Formula & Symmetry & Case & Theory & Remark & Result \\
\hline
Sr2SiO4 & Pna21 & Al on Si's site & ML-r2SCAN with HSE06 band edges & further charges may be stable & E$_{CBM}$ - E(0/-1) 5.0 eV \\
Ti3CP & Cmcm & - & ML-r²SCAN & - & interband imaginary permittivity ε″ at 1.5 eV 25 \\
strontium aluminum chromium sulfide Sr$_{2}$AlCrS$_{5}$ & Cmc2$_{1}$, orthorhombic & - & ML-r²SCAN & - & splitting between the top valence band and the next same-spin band 0.01 eV \\
barium nickel oxide Ba$_{3}$NiO$_{4}$ & R$\bar{3}$c, rhombohedral & (0001)-oriented surface & ML-r2SCAN+U & - & filled surface-state level above E$_{v}$ 0.18 eV \\
calcium hafnium titanium oxide Ca$_{3}$Hf$_{2}$TiO$_{6}$ & C2/m, monoclinic & - & ML-r²SCAN & - & minimum plasma frequency 1.3 eV \\
intermetallic V$_{6}$IrSn & Pm$\bar{3}$, cubic & - & ML-r²SCAN & - & mean ε2 over 800–2500 nm (interband only, no Drude term) 59 \\
Fr$_{3}$PoF$_{5}$ & P4/mbm, tetragonal & - & ML-r2SCAN+rVV10 & - & splitting of the top two valence bands 0.35 eV \\
BSe & R$\bar{3}$m, rhombohedral & - & ML-r2SCAN+rVV10 & - & effective hole mass parallel to the ab plane 1.3 m_0 \\